- Ti2MnCo3 (P63/mmc), (10-13) surface: ML-DFT (r2SCAN) surface energy 2.44 J/m²
- intermetallic TiIr₄Al₃ (101) surface (I4/mmm, #139): ML-DFT (r2SCAN) surface energy 2.40 J/m²